Surrogate-model predictions

Compound, Space group, Case, Method, Remark, Energy of the 0/-1 transition below the conduction band bottom [eV]
beta-Si3N4, P63/m, complex of a single Zn atom replacing Si and one Sn atom in place of a host Si atom at nearest-neighbour separation, surrogate HSE06, shallow levels aren't counted, 5